# Machine-learning estimates for known or invented materials (not first-principles results)

With ML-r2SCAN, we obtain for Ta3W2Rh in Cmmm an estimated band gap of 0.00 eV. Calculations on Al(001) on VC(110) (rock salt structure) with ML-r2SCAN+rVV10 (remark: this method failed a lab check) yield a work of separation of 3.80 J/m². With ML-r2SCAN, we obtain for Ca4 S8 Sn1 Y3 in R-3m a plasma frequency of 2.35 eV. Calculations on the (021) facet of B2 Nb2 Ru5 Y1 in Cmmm with ML-r2SCAN yield an adsorption energy of S by r2SCAN of -3.30 eV. Calculations on melt-quenched amorphous aluminum silicon oxynitride (Si/(Al+Si) = 0.35, N/(N+O) = 0.38) with ML-r2SCAN+rVV10 (remark: a learned potential made the glass) yield a density of 3.00 g/cm³. With ML-r2SCAN, we obtain for Ag3 Au2 Ga1 in Pmmm a bulk modulus of 114 GPa. With ML-r2SCAN, we obtain for Ca1 Gd3 La1 O7 in P21 a mean electron effective mass of 2.9 electron masses. Calculations on the (001) facet of Al1 Fe1 Pt6 in P4/mmm with ML-r2SCAN yield a work function of 4.81 eV. Calculations on Mg0.6Ti0.4O1.02N0.25 on top of 4H-SiC with ML-r2SCAN with hybrid band edges (remark: a learned potential made the glass; this method failed a lab check) yield an electron barrier of -0.31 eV. Calculations on LiBe4N3 in P3m1 with ML-r2SCAN yield a shear modulus of 146 GPa. With ML-r2SCAN, we obtain for Hf1 Li2 O3 in Fddd (evaluated at temperature T = 300 K) an isotopically pure lattice thermal conductivity of 2.61 W/(m K). With ML-r2SCAN with HSE06's shift, we obtain for melt-quenched amorphous Zr0.44Ti0.38Nb0.18O2.09 (remark: a learned potential made the glass; this method failed a lab check) an estimated Tauc gap of 4.21 eV. With ML-r2SCAN+rVV10, we obtain for a PdTe2 contact to GaSe monolayer a unrelaxed work of separation of 0.25 J/m². Calculations on monolayer Bi2Se3 on Ti2CCl2 with ML-r2SCAN+rVV10 yield a unrelaxed work of separation of 0.24 J/m². With ML-r2SCAN with HSE06 band edges, we obtain for Zn on P's site in CuMgPO4 in Cmcm (remark: further charges may be stable) a transition level above valence band (0/-1) of 1.19 eV. Calculations on the (10-10) facet of Cl6 K2 Tc1 in P-3m1 (from the bulk band edges) with ML-HSE06 yield an ionization potential of 6.81 eV.